Predictions of a model fitted to DFT

CaPb3/GaAs(001) contact by ML-r²SCAN → interface energy -0.01 J/m²
Pd5In3/InGaP2(001) contact by ML-r²SCAN → interface energy 0.73 J/m²
Ru2B3/ZnTe(110) contact by ML-r²SCAN → interface energy 1.33 J/m²
ZrGe2/α-Ga2O3(0001) contact by ML-r²SCAN → interface energy -2.38 J/m²
TiIr3 on Cd2SeTe(001) by ML-r²SCAN → interface energy 1.06 J/m²
Pt2Si/6H-SiC(000-1) contact by ML-r²SCAN → interface energy 1.35 J/m²
V/CdSe(10-10) contact by ML-r²SCAN → interface energy 0.17 J/m²
ScAs/InP(001) contact by ML-r²SCAN → interface energy 0.46 J/m²
MgB2/ZnSe(001) contact by ML-r²SCAN → interface energy 0.20 J/m²
VNi2Ga on InGaP2(001) by ML-r²SCAN → interface energy 0.21 J/m²
ErSb/InGaAs2(110) contact by ML-r²SCAN → interface energy 0.09 J/m²
Zr2Rh/Si(001) contact, with Zn segregation by ML-r²SCAN → interface energy -0.33 J/m²
ZrMo2/4H-SiC(0001) contact by ML-r²SCAN → interface energy 0.44 J/m²
FePt/Si(001) contact by ML-r²SCAN → interface energy 0.03 J/m²
TaS2/AlGaN2(0001) contact by ML-r²SCAN → interface energy 0.68 J/m²
Zn on O-terminated diamond(110) by ML-r²SCAN → interface energy 0.53 J/m²
Ti3Ga on InP(001) by ML-r²SCAN → interface energy -0.49 J/m²
ScAs/ZnS(110) contact by ML-r²SCAN → interface energy -0.18 J/m²
Mo5Si3/SiGe(110) contact by ML-r²SCAN → interface energy 1.49 J/m²
NiP on Cd2SeTe(001) by ML-r²SCAN → interface energy 1.11 J/m²
Lu5Si3/4H-SiC(0001) contact by ML-r²SCAN → interface energy 1.66 J/m²
ErZn12 on SiGe(001) by ML-r²SCAN → interface energy 0.84 J/m²
NbCo2/Cd2SeTe(110) contact by ML-r²SCAN → interface energy 1.24 J/m²
TiSi on 4H-SiC(0001) by ML-r²SCAN → interface energy 2.04 J/m²